Estimates from a network trained on simulations for known or invented materials.

Calculations on Tl2CCl (P63/mmc) with ML-r2SCAN, quasi-harmonic to first order yield an α$_{V}$/3 at 300 K (r2SCAN) of 25.1 10⁻⁶/K.
Calculations on Ni2InSn (P63/mmc) with ML-r²SCAN yield a free-carrier plasma frequency of 5.80 eV.
With ML-r2SCAN+rVV10, we obtain for Ba$_{3}$Cu$_{3}$NiO$_{7}$ (#156) an average lattice thermal conductivity κ$_{L}$ at 300 K without isotope scattering (Boltzmann transport equation, r2SCAN) of 2.24 W/(m·K).
With ML-r2SCAN+rVV10, we obtain for LaY2ScAs4 (P2/m) a predicted energy gap of 0.00 eV.